Machine-learning estimates, not calculations

1. cubic LaCd(100) covered by hexagonal Tb(10-10): ML-predicted r2SCAN+rVV10 interfacial work of separation 1.9 J/m^2
2. tetragonal Nb5Te4(110) covered by fcc Pd(110): ML-predicted r2SCAN+rVV10 interfacial work of separation 2.3 J/m^2
3. Pm-3m Ni3Si(100) on I4/mcm CuAl2(101): ML-predicted r2SCAN+rVV10 interfacial work of separation 4.3 J/m^2
4. rhombohedral RbHoSe2(10-14) covered by rhombohedral BaNiF6(11-20): ML-predicted r2SCAN+rVV10 interfacial work of separation 0.9 J/m^2